{"formula": "RbMgRhCl6", "sg": "P312", "xc": "ML-HSE06", "estimated energy band gap [eV]": 3.7}
{"formula": "manganese metal", "sg": "I-43m", "case": "Sn in dilute solid solution", "xc": "ML-r²SCAN", "E_sol relative to the pure solute element [eV]": -0.3}
{"formula": "Cu(111) on Pd2Si(0001) (Fe2P structure)", "xc": "ML-r2SCAN+rVV10", "remark": "this method failed a lab check", "work of separation (WoS) [J/m²]": 2.9}
{"formula": "Ba2HfZrNb2O11", "sg": "P1", "case": "Zr_Ba center, under the most favorable growth conditions for the defect", "xc": "ML-r2SCAN with HSE06 band edges", "remark": "further charges may be stable", "formation energy for EF in the middle of the band gap [eV]": -1.1}